Estimates from a network trained on simulations (not calculations):

ML-r²SCAN with HSE06 band edges predicts that P on Ba's site in Ba3Sn4P6 (P21/m) (in the growth that favours it most) (remark: further charges may be stable) has a defect formation enthalpy with the Fermi energy at midgap of 1.78 eV.

an ML model of the study of a defect (r²SCAN, against HSE06's band edges) gives the Nb_Mo defect in MgMoP2 (#92) (remark: further charges may be stable) a defect formation energy at mid-gap under the most favorable growth conditions of 0.41 eV.

ML-r²SCAN with HSE06 band edges predicts that the V_Ta defect in SnTa2O6 (#15) (at the defect's most favorable μ limit) (remark: further charges may be stable) has a defect formation enthalpy with the Fermi energy at midgap of 3.58 eV.

an ML model of the study of a defect (r²SCAN+rVV10, against HSE06's band edges) gives interstitial Co in Ba8AuSb5 (I-4) (remark: further charges may be stable) a defect formation energy at mid-gap under the most favorable growth conditions of 1.68 eV.

ML-r²SCAN+rVV10 with HSE06 band edges gives interstitial Cs in CsLiCdTe2 (I-4m2) (in the growth that favours it most) (remark: further charges may be stable) a defect formation enthalpy with the Fermi energy at midgap of 1.72 eV.

ML-r²SCAN+rVV10 with HSE06 band edges predicts that the Te_Bi defect in smirnite (Bi2O2(TeO3)) (at the defect's most favorable μ limit) (remark: further charges may be stable) has a defect formation enthalpy with the Fermi energy at midgap of -0.21 eV.

ML-r²SCAN+rVV10 with HSE06 band edges predicts that S vacancy in Be2Si4HgTe6S3 (Pm) (in the growth that favours it most) (remark: further charges may be stable) has a defect formation enthalpy with the Fermi energy at midgap of 1.51 eV.

ML-r²SCAN+rVV10 with HSE06 band edges gives the Sb_Te defect in ordered ZnTe0.5Se0.5 (#122) (at the defect's most favorable μ limit) (remark: further charges may be stable) a defect formation enthalpy with the Fermi energy at midgap of 0.48 eV.

ML-r²SCAN+rVV10 with HSE06 band edges predicts that interstitial H in BaMg2Bi2 (P-3m1) (in the growth that favours it most) (remark: further charges may be stable) has a defect formation enthalpy with the Fermi energy at midgap of 1.25 eV.

an ML model of the study of a defect (r²SCAN, against HSE06's band edges) gives the Fe_Sn defect in Sn2NbO2N3 (#63) (remark: further charges may be stable) a defect formation energy at mid-gap under the most favorable growth conditions of 2.11 eV.

ML-r²SCAN+rVV10 with HSE06 band edges gives Sn on Cd's site in Li2CdSnS4 (I-42m) (in the growth that favours it most) (remark: further charges may be stable) a defect formation enthalpy with the Fermi energy at midgap of 0.68 eV.

ML-r²SCAN with HSE06 band edges gives Ge vacancy in Ca2Ge (Pnma) (in the growth that favours it most) (remark: further charges may be stable) a defect formation enthalpy with the Fermi energy at midgap of 0.55 eV.